Machine-learning estimates, not calculations

monoclinic MoO2(010)/hexagonal LaZn5(0001)
functional: ML-estimated r2SCAN+rVV10
ideal work of separation (W_sep): 1.9 J m-2

NaCl-type HoS(100)/monoclinic ScTaO4(110)
functional: ML-estimated r2SCAN+rVV10
remark: this method failed a lab check: work of separation
ideal work of separation (W_sep): 1.2 J m-2

hexagonal Re(0001)/cubic LaMg(100)
functional: ML-estimated r2SCAN+rVV10
ideal work of separation (W_sep): 2.9 J m-2

tetragonal Zr5Te4(110)/tetragonal CuAl2(101)
functional: ML-estimated r2SCAN+rVV10
ideal work of separation (W_sep): 1.1 J m-2